A fitted model's guesses for known or invented materials (not first-principles results)

We ran an ML model of a dielectric-dependent hybrid + spin-orbit coupling on a PbTiO3/Ba0.5Sr0.5Hf0.75Ti0.25O3 heterostructure, coherently strained to (001)-oriented NdGaO3 (remark: this method failed a lab check) and found that its electron barrier from the first layer into the second is 0.92 eV.
When AlNbAu2 [Fm-3m, #225] is calculated with ML-r2SCAN, the plasma frequency is 5.36 eV.